According to ML-r2SCAN, Se-Te-Sb-Ge glass (30 at.% Te, 26 at.% Sb and 12 at.% Ge, balance Se) (remark: a learned potential made the glass) has a static k value of 26.6.
At the ML-r2SCAN level, PdYZr (space group No. 62) shows a predicted Eg of 0.00 eV.
According to ML-r2SCAN, LiCu3S3 (space group R3m) has a plasma energy of 3.43 eV.
According to ML-r2SCAN+U+rVV10, Br4MnTl2 (space group No. 20) (remark: without LO-TO splitting) has an ω_max(Γ) of 214 1/cm.
According to ML-r2SCAN, the (100) surface of V6SnAs (space group Pm-3) has a work function of 3.99 eV.
According to ML-r2SCAN+rVV10, a film of Ca2ZnN2(001) (I4/mmm) on Zn2SnO4(001) (Imma) [spinel (100)] (remark: this method failed a lab check) has a W_sep of 1.83 J m-2.
According to ML-r2SCAN, a neutral zirconium vacancy in Zr (space group No. 191) (Zr-rich conditions) has a formation energy of 2.40 eV.
At the ML-r2SCAN level, Ag6CaHg2In2Pd17 (space group No. 166) shows a formation enthalpy of -0.25 eV atom⁻¹.